Crystal; Functional; Remark; Result
Immm Na2PtO2(011) on Fm-3m PbTe(111); ML-r²SCAN+rVV10 with HSE06 band edges; -; barrier height for holes going from Na₂PtO₂ to PbTe -0.40 eV
monoclinic In₂Ge₂O₇(010) on a rhombohedral RbLaO₂(101̄4) substrate; ML-r²SCAN+rVV10 with HSE06 band edges; -; barrier height for holes going from In₂Ge₂O₇ to RbLaO₂ -1.43 eV
rhombohedral NaErS₂(0001) on a rhombohedral BaTiO₃(112̄0) substrate, coincidence cell 2; ML-r²SCAN+rVV10 with HSE06 band edges; 4f levels left out; barrier height for holes going from NaErS₂ to BaTiO₃ 2.27 eV
tetragonal Ba₃SiO₅(112) on a rhombohedral MgCN₂(011̄2) substrate; ML-r²SCAN+rVV10 with HSE06 band edges; -; barrier height for holes going from Ba₃SiO₅ to MgCN₂ 1.64 eV
cubic MgAl₂O₄(100) on an orthorhombic BaCu₂Se₂(100) substrate; ML-r²SCAN+rVV10 with HSE06 band edges; -; barrier height for holes going from MgAl₂O₄ to BaCu₂Se₂ -3.71 eV
tetragonal SmSF(001) on a cubic PbS(111) substrate; ML-r²SCAN+rVV10 with HSE06 band edges; 4f levels left out; barrier height for holes going from SmSF to PbS -2.43 eV
hexagonal AlN(0001)A on an α-ThSiO₄(110) substrate; ML-r²SCAN+rVV10 with HSE06 band edges; -; barrier height for holes going from AlN to ThSiO₄ 1.38 eV
P42/mnm TiO2(100) on P63/mmc MoTe2(0001), fit 2; ML-r²SCAN+rVV10 with HSE06 band edges; -; barrier height for holes going from TiO₂ to MoTe₂ -2.70 eV
α-BiTaO₄(010) on an orthorhombic LaYO₃(110) substrate; ML-r²SCAN+rVV10 with HSE06 band edges; -; barrier height for holes going from BiTaO₄ to LaYO₃ -0.11 eV
rhombohedral MgAl₂Se₄(0001) on a cubic BaF₂(111) substrate; ML-r²SCAN+rVV10 with HSE06 band edges; -; barrier height for holes going from MgAl₂Se₄ to BaF₂ 3.62 eV
orthorhombic ScAlN₂(010) [wurtzite (10-10)] on an orthorhombic As₂SO₆(001) substrate; ML-r²SCAN+rVV10 with HSE06 band edges; -; barrier height for holes going from ScAlN₂ to As₂SO₆ 1.15 eV
TiO₂(112) [I4₁/amd] on a TiO₂(100) [P4₂/mnm] substrate; ML-r²SCAN+rVV10 with HSE06 band edges; -; barrier height for holes going from the film to the substrate -0.33 eV
chalcopyrite AgInTe₂(001) on a benitoite-type BaTiSi₃O₉(0001) substrate; ML-r²SCAN+rVV10 with HSE06 band edges; -; barrier height for holes going from AgInTe₂ to BaTiSi₃O₉ 3.04 eV
F-43m NdPdBi(110) on F-43m CdTe(111)B, fit 3; ML-r²SCAN+rVV10 with HSE06 band edges; 4f levels left out; barrier height for holes going from NdPdBi to CdTe 1.18 eV
orthorhombic As₂SO₆(001) on a trigonal HfS₂(0001) substrate; ML-r²SCAN+rVV10 with HSE06 band edges; -; barrier height for holes going from As₂SO₆ to HfS₂ -0.98 eV
C2/m Gd3BiO3(001) on F-43m YPtSb(110), fit 3; ML-r²SCAN+rVV10 with HSE06 band edges; 4f levels left out; barrier height for holes going from Gd₃BiO₃ to YPtSb 0.18 eV
chalcopyrite AgInTe₂(001) on a rhombohedral Ga₂O₃(011̄2) substrate; ML-r²SCAN+rVV10 with HSE06 band edges; -; barrier height for holes going from AgInTe₂ to Ga₂O₃ 3.22 eV
Fdd2 Ba3P4(110) on Pm-3m CsPbBr3(100); ML-r²SCAN+rVV10 with HSE06 band edges; -; barrier height for holes going from Ba₃P₄ to CsPbBr₃ 0.32 eV
I-42d SiO2(100) on Pm-3m SrZrO3(100), fit 4; ML-r²SCAN+rVV10 with HSE06 band edges; -; barrier height for holes going from SiO₂ to SrZrO₃ -2.22 eV
cubic Rb₂SnCl₆(111) on an orthorhombic Rb₂S₃(110) substrate; ML-r²SCAN+rVV10 with HSE06 band edges; -; barrier height for holes going from Rb₂SnCl₆ to Rb₂S₃ -3.08 eV
antiperovskite K₃OI(100) on a cubic Si(100) substrate, coincidence cell 2; ML-r²SCAN+rVV10 with HSE06 band edges; -; barrier height for holes going from K₃OI to Si -1.38 eV
hexagonal MoTe₂(0001) on a rhombohedral CuInO₂(112̄0) substrate; ML-r²SCAN+rVV10 with HSE06 band edges; -; barrier height for holes going from MoTe₂ to CuInO₂ -0.05 eV
tetragonal MgF₂(100) on a tetragonal BaO₂(001) substrate; ML-r²SCAN+rVV10 with HSE06 band edges; -; barrier height for holes going from MgF₂ to BaO₂ -5.80 eV
rhombohedral MgAl₂Se₄(0001) on a trigonal SrMg₂Bi₂(0001) substrate; ML-r²SCAN+rVV10 with HSE06 band edges; -; barrier height for holes going from MgAl₂Se₄ to SrMg₂Bi₂ -2.18 eV
hexagonal LaBr₃(101̄0) on a cubic InAs(110) substrate; ML-r²SCAN+rVV10 with HSE06 band edges; -; barrier height for holes going from LaBr₃ to InAs -2.48 eV
orthorhombic Na₂PtO₂(001) on a trigonal SiO₂(011̄1) substrate; ML-r²SCAN+rVV10 with HSE06 band edges; -; barrier height for holes going from Na₂PtO₂ to SiO₂ 4.74 eV
rhombohedral KYS₂(101̄4) on a cubic BaSnO₃(100) substrate; ML-r²SCAN+rVV10 with HSE06 band edges; -; barrier height for holes going from KYS₂ to BaSnO₃ 1.77 eV
zircon-type NbBO₄(110) on a cubic Th₃P₄(100) substrate; ML-r²SCAN+rVV10 with HSE06 band edges; -; barrier height for holes going from NbBO₄ to Th₃P₄ -3.64 eV
I4/mmm La2O2Te(101) on Pm-3m TlBr(110); ML-r²SCAN+rVV10 with HSE06 band edges; -; barrier height for holes going from La₂O₂Te to TlBr 1.28 eV
cubic OsSi(100) on a cubic SrO(100) substrate; ML-r²SCAN+rVV10 with HSE06 band edges; -; barrier height for holes going from OsSi to SrO 3.03 eV
P63mc GaN(11-20) on P-3m1 MgAl2C2(0001); ML-r²SCAN+rVV10 with HSE06 band edges; -; barrier height for holes going from GaN to MgAl₂C₂ -1.51 eV
monoclinic Y₂Si₂O₇(110) on a monoclinic HfO₂(111̄) substrate; ML-r²SCAN+rVV10 with HSE06 band edges; -; barrier height for holes going from Y₂Si₂O₇ to HfO₂ -0.59 eV